- CoLaFeWO6 (space group P1): ML-r2SCAN+U distance to the next conduction band of its spin 0.0 eV
- Cs16Ir7OsBr16F32 (space group Cmmm): ML-r2SCAN+rVV10 distance to the next conduction band of its spin 0.3 eV
- NiSnTeO$_6$ (space group P$\bar{3}$1c, No. 163): ML-r2SCAN+U distance to the next conduction band of its spin 1.8 eV
- Bi$_2$CoSnO$_6$ (space group R$\bar{3}$m, No. 166): ML-r2SCAN+U distance to the next conduction band of its spin 0.2 eV
- Ca2Fe(PO4)3 (space group C2/c): ML-r2SCAN+U distance to the next conduction band of its spin 0.0 eV
- MgLa$_2$CoO$_6$ (space group P2$_1$/c, No. 14): ML-r2SCAN+U distance to the next conduction band of its spin 0.0 eV
- KUBr5 (space group C2/c): ML-r2SCAN+U distance to the next conduction band of its spin 0.0 eV
- C$_8$Na$_2$Cu$_2$O$_6$ (space group Pc, No. 7): ML-r2SCAN+rVV10 distance to the next conduction band of its spin 0.0 eV
- Y$_2$NiNp$_3$O$_{12}$ (space group C2/m, No. 12): ML-r²SCAN distance to the next conduction band of its spin 0.0 eV
- RaMn$_6$O$_{12}$ (space group C2/m, No. 12): ML-r2SCAN+U distance to the next conduction band of its spin 0.1 eV
- Na$_2$MnZnCl$_6$ (space group R3, No. 146): ML-r2SCAN+U+rVV10 distance to the next conduction band of its spin 0.5 eV
- K3Nb3ZnNiSn3O15 (space group P2): ML-r2SCAN+U distance to the next conduction band of its spin 0.1 eV
- MnCr(CO$_4$)$_2$ (space group P2$_1$/m, No. 11): ML-r2SCAN+U distance to the next conduction band of its spin 0.1 eV
- SnSr$_3$MoO$_6$ (space group C2/c, No. 15): ML-r2SCAN+U distance to the next conduction band of its spin 0.0 eV
- CuZnNiF$_6$ (space group P4$_2$nm, No. 102): ML-r2SCAN+U distance to the next conduction band of its spin 0.0 eV
- Li2CeMgSe4 (space group P2/m): ML-r²SCAN distance to the next conduction band of its spin 0.0 eV